formula  symmetry  system  functional  remark  result
Ba3TiS5  I4/mcm  F on S's site, in the growth that favours it most  ML-r2SCAN+rVV10 with HSE06 band edges  further charges may be stable  formation energy with Fermi level in mid gap 0.04 eV
BeMgGe2P4  I-42m  Ga substitutional on Mg (GaMg)  an ML model of the study of a defect (r2SCAN, against HSE06's band edges)  further charges may be stable  defect's formation energy in mid-gap, under the growth that favours it -0.23 eV
MgZn2S3  Imm2  Li substitutional on Mg (LiMg), growth conditions giving the lowest defect formation energy  ML-r2SCAN with HSE06 band edges  further charges may be stable  formation energy with Fermi level in mid gap -0.09 eV
YTaSb2O7  C2221  interstitial O, in the growth that favours it most  ML-r2SCAN with HSE06 band edges  further charges may be stable  formation energy with Fermi level in mid gap 0.79 eV
Sr2GaSiP  P21/m  interstitial N (N_i), growth conditions giving the lowest defect formation energy  ML-r2SCAN+rVV10 with HSE06 band edges  further charges may be stable  formation energy with Fermi level in mid gap 1.98 eV
Mg5ZnCdTe3Se4  Pmn21  Th substitutional on Zn (ThZn), growth conditions giving the lowest defect formation energy  ML-r2SCAN+rVV10 with HSE06 band edges  further charges may be stable  formation energy with Fermi level in mid gap 1.73 eV
beryllium diphosphide  C2/c  C substitutional on P (CP), growth conditions giving the lowest defect formation energy  ML-r2SCAN with HSE06 band edges  further charges may be stable  formation energy with Fermi level in mid gap 1.69 eV
Lu2O2(O2)  C2/m  interstitial Cs (Cs_i)  an ML model of the study of a defect (r2SCAN, against HSE06's band edges, with one trapped carrier's self-interaction removed)  further charges may be stable  defect's formation energy in mid-gap, under the growth that favours it 5.56 eV
beryllium telluride  P63mc  Sn substitutional on Te (SnTe)  an ML model of the study of a defect (r2SCAN+rVV10, against HSE06's band edges)  further charges may be stable  defect's formation energy in mid-gap, under the growth that favours it 2.43 eV
SrFe2S4  Fddd  S antisite on the Fe site (SFe), growth conditions giving the lowest defect formation energy  ML-r2SCAN with HSE06 band edges  further charges may be stable  formation energy with Fermi level in mid gap 1.74 eV
ScF3  Pm-3m  Ge on Sc's site, in the growth that favours it most  ML-r2SCAN with HSE06 band edges  further charges may be stable  formation energy with Fermi level in mid gap 0.05 eV
zircon-type hafnium silicate  -  O-site vacancy (VO), growth conditions giving the lowest defect formation energy  ML-r2SCAN with HSE06 band edges  further charges may be stable  formation energy with Fermi level in mid gap 1.50 eV